Learned estimates of DFT results for materials that may not exist

ML-r2SCAN+rVV10 run on Fe(110) on Sr-ended SrHfO3(101) (orthorhombic perovskite structure) (remark: this method failed a lab check) finished: separation work = 1.35 J/m^2
ML-r2SCAN+rVV10 run on film of Cr(110) on KBr(110) (remark: this method failed a lab check) finished: separation work = 0.61 J/m^2
ML-r2SCAN+rVV10 run on film of CoAl(110) on YAlO3(001) (remark: this method failed a lab check) finished: separation work = 1.63 J/m^2
ML-r2SCAN+rVV10 run on film of Sb(0001) on MoSi2(101) (remark: this method failed a lab check) finished: separation work = 1.01 J/m^2
ML-r2SCAN+rVV10 run on film of Ag(111) on W5Si3(101) (remark: this method failed a lab check) finished: separation work = 2.50 J/m^2
ML-r2SCAN+rVV10 run on film of Pt(111) on B-terminated VB2(0001) (remark: this method failed a lab check) finished: separation work = 3.83 J/m^2
ML-r2SCAN+rVV10 run on Sn(100) on KCl(110) (rock salt structure) (remark: this method failed a lab check) finished: separation work = 0.26 J/m^2
ML-r2SCAN+rVV10 run on film of Co(0001) on W5Si3(101) (remark: this method failed a lab check) finished: separation work = 4.34 J/m^2
ML-r2SCAN+rVV10 run on Cr(110) on NbB(111) (CrB structure) (remark: this method failed a lab check) finished: separation work = 4.39 J/m^2
ML-r2SCAN+rVV10 run on Sc(0001) on Mo2C(101) (ζ-Fe2N structure) (remark: this method failed a lab check) finished: separation work = 4.29 J/m^2
ML-r2SCAN+rVV10 run on Ca(001) on ZrN(001) (rock salt structure) (remark: this method failed a lab check) finished: separation work = 1.18 J/m^2
ML-r2SCAN+rVV10 run on film of Bi(0001) on YF3(010) (remark: this method failed a lab check) finished: separation work = 0.21 J/m^2